Within ML-HSE06+SOC, In0.3125Ga0.6875P/Al0.375Ga0.625As0.5P0.5 on AlAs0.875Sb0.125(001) (remark: this method failed a lab check) is found to have an electron barrier from the first layer into the second of 0.0 eV.
Within ML-HSE06+SOC, AlInN (Al fraction 0.1875)/GaN (substrate: GaN(0001)) (remark: this method failed a lab check) is found to have an electron barrier from the first layer into the second of 1.1 eV.
AlGaSb (Al fraction 0.5)/HgMgSe (Hg fraction 0.25) (substrate: InP(001)) was studied in ML-HSE06+SOC (remark: this method failed a lab check), where its electron barrier from the first layer into the second equals -0.7 eV.
InP/SiGe (Ge fraction 0.40625) (substrate: GaAs(001)) was studied in ML-HSE06+SOC (remark: this method failed a lab check), where its electron barrier from the first layer into the second equals -0.1 eV.
Al0.25Ga0.75As0.75P0.25/In0.3125Al0.6875As0.125P0.875 (substrate: GaAs(001)) was studied in ML-HSE06+SOC (remark: this method failed a lab check), where its electron barrier from the first layer into the second equals -0.3 eV.
ZnS0.25Te0.75/Hg0.0625Zn0.875Cd0.0625Se0.4375Te0.5625 on InP(001) was studied in ML-HSE06+SOC (remark: this method failed a lab check), where its electron barrier from the first layer into the second equals -0.2 eV.
Within ML-HSE06+SOC, GaN0.875Sb0.125/SiGe (Ge fraction 0.40625) (substrate: GaAs(110)) (remark: this method failed a lab check) is found to have an electron barrier from the first layer into the second of -0.1 eV.
Hg0.25Cd0.6875Mg0.0625Te/AlSb (substrate: CdTe(001)) was studied in ML-HSE06+SOC (remark: this method failed a lab check), where its electron barrier from the first layer into the second equals 0.6 eV.
In0.0625Ga0.9375As0.625P0.375/In0.3125Ga0.6875P on In0.8125Ga0.1875P(001) was studied in ML-HSE06+SOC (remark: this method failed a lab check), where its electron barrier from the first layer into the second equals 0.2 eV.
Within ML-HSE06+SOC, AlGaAs (Al fraction 0.25)/AlAs0.25P0.5Sb0.25 (substrate: Al0.1875Ga0.8125P(001)) (remark: this method failed a lab check) is found to have an electron barrier from the first layer into the second of -0.6 eV.
Within ML-HSE06+SOC, InSb/Al0.5Ga0.5As0.25Sb0.75 (substrate: In0.875Al0.125P(001)) (remark: this method failed a lab check) is found to have an electron barrier from the first layer into the second of 0.6 eV.
Within ML-HSE06+SOC, Hg0.1875Zn0.5Mg0.3125S0.25Te0.75/Zn0.25Cd0.75Se on ZnTe(001) (remark: this method failed a lab check) is found to have an electron barrier from the first layer into the second of -0.6 eV.
In0.9375Ga0.0625As0.9375Sb0.0625/AlAs0.25Sb0.75 on InAs(110) was studied in ML-HSE06+SOC (remark: this method failed a lab check), where its electron barrier from the first layer into the second equals 1.3 eV.
In0.4375Al0.5Ga0.0625Sb/AlSb (substrate: In0.5625Al0.4375Sb(001)) was studied in ML-HSE06+SOC (remark: this method failed a lab check), where its electron barrier from the first layer into the second equals 0.1 eV.
Within ML-HSE06+SOC, InGaAs (In fraction 0.1875)/InAlP (In fraction 0.875) (substrate: GaAs(001)) (remark: this method failed a lab check) is found to have an electron barrier from the first layer into the second of 0.2 eV.
AlGaN (Al fraction 0.25)/Mg0.1875Cd0.0625Zn0.75O (substrate: GaN(0001)) was studied in ML-HSE06+SOC (remark: this method failed a lab check), where its electron barrier from the first layer into the second equals -0.6 eV.
Al0.6875Ga0.3125P0.625Sb0.375/GaP (substrate: GaAs(110)) was studied in ML-HSE06+SOC (remark: this method failed a lab check), where its electron barrier from the first layer into the second equals 0.1 eV.
Within ML-HSE06+SOC, CdSe0.9375Te0.0625/In0.875Al0.125As0.375Sb0.625 on GaSb(001) (remark: this method failed a lab check) is found to have an electron barrier from the first layer into the second of 0.2 eV.
In0.0625Al0.3125Ga0.625Sb/AlGaSb (Al fraction 0.75) (substrate: In0.3125Ga0.6875Sb(001)) was studied in ML-HSE06+SOC (remark: this method failed a lab check), where its electron barrier from the first layer into the second equals 0.3 eV.
Within ML-HSE06+SOC, InGaSb (In fraction 0.1875)/AlAsSb (Sb fraction 0.5) (substrate: InAs(001)) (remark: this method failed a lab check) is found to have an electron barrier from the first layer into the second of 0.2 eV.
Al0.5625Ga0.4375As0.0625P0.9375/AlP0.6875Sb0.3125 on InP(001) was studied in ML-HSE06+SOC (remark: this method failed a lab check), where its electron barrier from the first layer into the second equals 0.1 eV.
InGaP (In fraction 0.5)/AlGaAs (Al fraction 0.125) (substrate: Al0.6875Ga0.3125P0.625Sb0.375(110)) was studied in ML-HSE06+SOC (remark: this method failed a lab check), where its electron barrier from the first layer into the second equals -0.1 eV.
AlGaAs (Al fraction 0.375)/GaAsSb (Sb fraction 0.1875) (substrate: GaAs(001)) was studied in ML-HSE06+SOC (remark: this method failed a lab check), where its electron barrier from the first layer into the second equals -0.3 eV.
In0.75Ga0.25P/InP on In0.75Al0.25As(001) was studied in ML-HSE06+SOC (remark: this method failed a lab check), where its electron barrier from the first layer into the second equals 0.0 eV.
ZnCdSe (Zn fraction 0.25)/InAlAs (In fraction 0.375) (substrate: InP(001)) was studied in ML-HSE06+SOC (remark: this method failed a lab check), where its electron barrier from the first layer into the second equals 0.7 eV.
In0.25Al0.375Ga0.375As/InGaAs (In fraction 0.3125) (substrate: InP(001)) was studied in ML-HSE06+SOC (remark: this method failed a lab check), where its electron barrier from the first layer into the second equals -0.4 eV.
InAlP (In fraction 0.5)/AlGaAs (Al fraction 0.4375) (substrate: GaAs(001)) was studied in ML-HSE06+SOC (remark: this method failed a lab check), where its electron barrier from the first layer into the second equals 0.3 eV.
Si/SiGe (Ge fraction 0.28125) (substrate: Ge(110)) was studied in ML-HSE06+SOC (remark: this method failed a lab check), where its electron barrier from the first layer into the second equals 0.2 eV.
In0.5625Ga0.4375As0.0625Sb0.9375/InAlAs (In fraction 0.75) (substrate: GaSb(001)) was studied in ML-HSE06+SOC (remark: this method failed a lab check), where its electron barrier from the first layer into the second equals -0.4 eV.
MgS0.875Te0.125/Ge on Si0.71875Ge0.28125(001) was studied in ML-HSE06+SOC (remark: this method failed a lab check), where its electron barrier from the first layer into the second equals -0.3 eV.
Within ML-HSE06+SOC, In0.1875Al0.5Ga0.3125Sb/InP (substrate: InP(001)) (remark: this method failed a lab check) is found to have an electron barrier from the first layer into the second of -0.6 eV.
Within ML-HSE06+SOC, In0.3125Al0.3125Ga0.375As/In0.125Al0.6875Ga0.1875Sb (substrate: GaP(001)) (remark: this method failed a lab check) is found to have an electron barrier from the first layer into the second of -0.3 eV.